Estimates only: a machine-learned model predicted what each named method would give, and no value below is a calculation or measurement. Some random noise has been added.

ML-predicted r2SCAN+rVV10 | Bi(0001) on bixbyite-type In2O3(110) with 2.1e14 atoms/cm² of C between them (remark: this method failed a lab check: a work of adhesion's change between two substrates) | relaxed film-substrate work of separation | 0.48 J/m²
With the ML-predicted HSE06 functional, the pairwise binding energy for the 1NN complex of Fe on the Si sublattice with the Mn_i defect in SiGe, ordered as zinc blende (the real alloy is random) (remark: all defects neutral) works out to 2.1 eV.
The ML-predicted HSE06 number for the pair binding energy (energy of the isolated neutral defects minus that of the neutral pair) of the nearest-neighbour configuration of a single Ni atom replacing Ga and an interstitial S atom in GaAs is about 1.51 eV.
Based on ML-predicted r2SCAN, the best-site segregation energy (interface minus semiconductor interior) for the Al-on-Si substitution at the Si(001) face beneath a layer of amorphous Lu0.8Ti0.2O1.6 (remark: an idealized interface; a learned potential made the glass) is estimated at -1.2 eV.
Within ML-predicted HSE06, the binding energy (cost of moving the two defects far apart, all species neutral) for interstitial Nb paired with the S-on-Si substitution at nearest-neighbour distance in SiGe (F-43m) comes to 1.39 eV.
[ML-predicted HSE06] The defect binding energy (pair and separate parts all uncharged, positive means bound) for one Al atom in place of a host Si atom with S at a site normally held by Ge as its nearest neighbour in SiGe, ordered as zinc blende (the real alloy is random) is 2.4 eV.
If you need the pair binding energy for α-quartz SiO2 with one Na atom in an interstitial position sitting right next to Sb on the Si sublattice (remark: all defects neutral), ML-predicted HSE06 gives about 2.1 eV.
Next is a substitutional In atom at the interface of TiB2 on Si(111) (remark: an idealized interface), where ML-predicted r2SCAN puts the interfacial dopant segregation energy at about -1.4 eV.
For the relaxed separation energy per unit area of the Rh(111)/TiN(001) (rock salt structure) interface with 1.2e15 O atoms per square centimetre (remark: not checked against measurements), ML-predicted r2SCAN yields 0.80 J/m2.
When a complex of the Mo_i defect and the Sc interstitial at nearest-neighbour separation in SnO (remark: all defects neutral) is treated with ML-predicted HSE06, the binding energy is about 0.8 eV.
With the ML-predicted r2SCAN functional, the segregation energy (negative when the best interface site is more stable than a site inside the semiconductor) for the Ca2N/Si(111) heterointerface hosting substitutional P on the Si site (remark: an idealized interface) works out to about -1.7 eV.
As for NiAl(110) bonded to N-ended ε-Fe2N-type Ta2N(-12-11) with 6.9 atoms/nm² of N in between (remark: this method has passed no lab check, and failed one on pairs that react), the work of separation (relaxed separated slabs minus the joined interface, per unit area, with the impurity on its preferred side) with ML-predicted r2SCAN+rVV10 comes out at 2.78 J/m².
We report the ML-predicted HSE06 incremental binding energy (separate cluster and interstitial minus the combined complex, all neutral) for interstitial Co held at a cluster of four Se substituted next to a vacancy in Si (Fd-3m) as about 0.4 eV.
